Compound & Space group & Case & Theory & Remark & Result \\
\hline
Si1−xGex (x = 0.625)/Al0.3125Ga0.6875As0.625P0.375 interface, (001) orientation, at the in-plane lattice constant of Si0.71875Ge0.28125 & - & - & ML-HSE06 + spin-orbit coupling & this method failed a lab check & conduction band offset of the second layer with respect to the first layer 0.19 eV \\
monoclinic C14H14Cl2Ag & C2/c & - & ML-r²SCAN+rVV10 & - & hole mass 5.4 m_e \\
trigonal Ca9As2Se6 & P-31m & Mg_{As} center & ML-DD-RSH-CAM & further charges may be stable & E(0/−) - E_VBM 1.77 eV \\
YScO3(100)/cubic CdS(100) & - & - & ML-r²SCAN+rVV10 with HSE06 band edges & - & valence band offset of the film with respect to the substrate -1.48 eV \\